Estimated by a model fitted to DFT

- hexagonal Nb4AlC3(0001)/body-centered cubic Mo(110): ML-predicted r2SCAN+rVV10 work of separation per unit area 5.01 J/m²
- Pm-3m MgAu(100) on R-3m MgCN2(01-12): ML-predicted r2SCAN+rVV10 (remark: this method failed a lab check: work of separation) work of separation per unit area 0.92 J/m²
- face-centered cubic Al(100)/tetragonal CoGa3(001): ML-predicted r2SCAN+rVV10 work of separation per unit area 2.74 J/m²
- CaCu5-type ThIr5(11-21)/hexagonal Ti2InN(0001): ML-predicted r2SCAN+rVV10 work of separation per unit area 5.5 J/m²
- cubic SrMg(100)/hexagonal NbN(10-12): ML-predicted r2SCAN+rVV10 work of separation per unit area 3.04 J/m²
- L12 ThRh3(110)/hexagonal PtSn(10-11): ML-predicted r2SCAN+rVV10 work of separation per unit area 3.49 J/m²
- cubic ZrB12(100)/trigonal SiTe2(01-11): ML-predicted r2SCAN+rVV10 work of separation per unit area 1.56 J/m²
- fcc Cu(110)/tetragonal Nb5Ge3(110): ML-predicted r2SCAN+rVV10 work of separation per unit area 3.88 J/m²